{"compound": "cubic CaO(100)/trigonal MgO2H2(0001) interface", "method": "ML-r2SCAN+rVV10 with HSE06 band edges", "valence-band edge of CaO above that of MgO2H2 [eV]": 1.3}
{"compound": "cubic CdTe(110)/cubic Ge(110) interface, fit 2", "method": "ML-r2SCAN+rVV10 with HSE06 band edges", "valence-band edge of CdTe above that of Ge [eV]": -1.1}
{"compound": "cubic CaSe(100)/tetragonal SnO(001) interface", "method": "ML-r2SCAN+rVV10 with HSE06 band edges", "valence-band edge of CaSe above that of SnO [eV]": -0.7}
{"compound": "orthorhombic SrSnO3(010)/cubic GeTe(110) interface, fit 3", "method": "ML-r2SCAN+rVV10 with HSE06 band edges", "valence-band edge of SrSnO3 above that of GeTe [eV]": -3.4}
{"compound": "orthorhombic CaH2(100)/tetragonal CuGaS2(110) interface", "method": "ML-r2SCAN+rVV10 with HSE06 band edges", "valence-band edge of CaH2 above that of CuGaS2 [eV]": -1.2}
{"compound": "orthorhombic CaSc2O4(001)/tetragonal SnO2(101) interface", "method": "ML-r2SCAN+rVV10 with HSE06 band edges", "valence-band edge of CaSc2O4 above that of SnO2 [eV]": 0.5}
{"compound": "cubic TiCoSb(110)/GaSe(0001) [P-6m2] interface", "method": "ML-r2SCAN+rVV10 with HSE06 band edges", "valence-band edge of TiCoSb above that of GaSe [eV]": 0.7}
{"compound": "tetragonal Ca4As2O(101)/trigonal CaMg2Sb2(0001) interface", "method": "ML-r2SCAN+rVV10 with HSE06 band edges", "valence-band edge of Ca4As2O above that of CaMg2Sb2 [eV]": -0.5}